- YF₃ (111) with a Mo (110) overlayer: ML-r2SCAN+rVV10 with HSE06 band edges electron injection barrier 3.65 eV